# Neural-network predictions for possibly hypothetical materials

[ML-r2SCAN meta-GGA] HfVAg (space group P4/nmm): widest phonon gap = 14 cm-1
[ML-r2SCAN+rVV10] Ca2InS4 (space group P-1): widest phonon gap = 47 cm-1
[ML-r2SCAN+rVV10] FrNa₁₂Sr₃MgP₇ (space group P2₁, monoclinic): widest phonon gap = 8 cm-1
[ML-r2SCAN meta-GGA] Ca₄P₂S (space group I4̄2d, tetragonal): widest phonon gap = 4 cm-1
[ML-r2SCAN+U] NpAlSe₂O₂ (space group Pbcn, orthorhombic): widest phonon gap = 94 cm-1
[ML-r2SCAN+U] V(SeO4)F (space group P-1): widest phonon gap = 82 cm-1
[ML-r2SCAN meta-GGA] CoCu2O4 (space group C2/m): widest phonon gap = 2 cm-1
[ML-r2SCAN meta-GGA] AgAuTeS₃ (space group P2₁/m, monoclinic): widest phonon gap = 32 cm-1
[ML-r2SCAN meta-GGA] Sr₂Bi₂O₂S₃ (space group C2/m, monoclinic): widest phonon gap = 105 cm-1
[ML-r2SCAN meta-GGA] Zr₉Sc₃Ir₄ (space group Pnma, orthorhombic): widest phonon gap = 1 cm-1
[ML-r2SCAN+rVV10] N10H8MnO6 (space group Pm): widest phonon gap = 1317 cm-1
[ML-r2SCAN meta-GGA] AgGeSiP₃ (space group Cm, monoclinic): widest phonon gap = 31 cm-1
[ML-r2SCAN meta-GGA] W₂ReRh₃ (space group Pmma, orthorhombic): widest phonon gap = 0 cm-1
[ML-r2SCAN+U] ScGa2BrO6 (space group C2/c): widest phonon gap = 15 cm-1
[ML-r2SCAN meta-GGA] Ag₂InAlO₄ (space group C2/m, monoclinic): widest phonon gap = 0 cm-1
[ML-r2SCAN meta-GGA] FeP4 (space group C2221): widest phonon gap = 15 cm-1
[ML-r2SCAN meta-GGA] V₁₄P₆PdSe₁₂O₂ (space group R3̄m, rhombohedral): widest phonon gap = 70 cm-1
[ML-r2SCAN+U] Ni₂ScTaSe₆ (space group R3, rhombohedral): widest phonon gap = 11 cm-1
[ML-r2SCAN meta-GGA] Nd2W3O12 (space group C2/c): widest phonon gap = 142 cm-1
[ML-r2SCAN+rVV10] ZnHgSn₂P₄ (space group C2/c, monoclinic): widest phonon gap = 56 cm-1
[ML-r2SCAN+rVV10] IrI3 (space group C2/m): widest phonon gap = 18 cm-1
[ML-r2SCAN meta-GGA] HgGaS₂ (space group I4̄2d, tetragonal): widest phonon gap = 43 cm-1
[ML-r2SCAN+rVV10] C₃H₈INO₂ (space group P2₁/c, monoclinic): widest phonon gap = 1257 cm-1
[ML-r2SCAN meta-GGA] KAsO₃ (space group Amm2, orthorhombic): widest phonon gap = 138 cm-1
[ML-r2SCAN meta-GGA] Os2AlC (space group R3m): widest phonon gap = 225 cm-1
[ML-r2SCAN meta-GGA] Ni₂ZnO₃ (space group Cmc2₁, orthorhombic): widest phonon gap = 30 cm-1
[ML-r2SCAN meta-GGA] Na₈Ta₃NbAs₄O₂₄ (space group Ima2, orthorhombic): widest phonon gap = 69 cm-1
[ML-r2SCAN+rVV10] SnH₁₁C₆BrO₃ (space group P2₁/c, monoclinic): widest phonon gap = 1406 cm-1
[ML-r2SCAN meta-GGA] Ca₅SeS₄ (space group I4/mmm, tetragonal): widest phonon gap = 0 cm-1
[ML-r2SCAN meta-GGA] La₃FeB₃₁N₃₅ (space group P23, cubic): widest phonon gap = 74 cm-1
[ML-r2SCAN meta-GGA] CsBe₂(BO₃)Br₂ (space group C2/m, monoclinic): widest phonon gap = 197 cm-1
[ML-r2SCAN meta-GGA] Cu₃VSe₄ (space group P4̄3m, cubic): widest phonon gap = 82 cm-1